# Surrogate-model predictions for real and hypothetical materials

With ML-HSE06, we obtain for monoclinic Hf2 O7 Ti2(021) (C2/m) (from the bulk band edges) an E_vac − E_VBM of 5.0 eV.

Calculations on cubic Pd1 Sb1 Sc1(110) (F4̄3m) (from the bulk band edges) with ML-r2SCAN yield an E_vac − E_VBM of 3.9 eV.

Calculations on the (10-11) surface of BaMg5Bi2O9 (P-3m1) (from the bulk band edges) with ML-r2SCAN yield an E_vac − E_VBM of 4.6 eV.

Calculations on trigonal O3 Sc1 Si1(0001) (P3̄1m) (from the bulk band edges) with ML-r2SCAN yield an E_vac − E_VBM of 5.8 eV.

With ML-HSE06, we obtain for trigonal Ag2 Hf3 Ni3 O19 Te3(0001) (P3̄1c) (from the bulk band edges) an E_vac − E_VBM of 6.6 eV.

Calculations on the (001) surface of CeTeI (Pnma) (from the bulk band edges) with ML-r2SCAN+rVV10 yield an E_vac − E_VBM of 5.3 eV.

With ML-r2SCAN, we obtain for hexagonal Ag1 O4 Rb1 Se1(101̄1) (P6₃) (from the bulk band edges) an E_vac − E_VBM of 5.7 eV.

Calculations on the (112) surface of TlSnHF6 (P1) (from the bulk band edges) with ML-r2SCAN yield an E_vac − E_VBM of 8.4 eV.